Properties predicted by machine learning for materials that may not exist (not simulated directly).

Formula	Method	Remark	n-SBH [eV]
VPd₃ on top of SiGe(100)	ML-r2SCAN with HSE06 band edges	this method failed a lab check	0.8
Lu₅Si₃ on top of Si(111), with segregated P	ML-r2SCAN with HSE06 band edges	this method failed a lab check	0.2
YTe on Ge(111)	ML-r2SCAN with HSE06 band edges	this method failed a lab check	0.5
HfNi₂Si₂ on top of Si(111), with segregated Ti	ML-r2SCAN with HSE06 band edges	this method failed a lab check	0.4
CrSi on top of Si(111), with segregated Pt	ML-r2SCAN with HSE06 band edges	this method failed a lab check	0.6
Nb₃Ga on top of Si(110), with segregated Ga	ML-r2SCAN with HSE06 band edges	this method failed a lab check	0.4
MoRh₃ on top of CdS(0001)	ML-r2SCAN with HSE06 band edges	this method failed a lab check	0.1
NbGa₃ on top of Ge(110)	ML-r2SCAN with HSE06 band edges	this method failed a lab check	0.5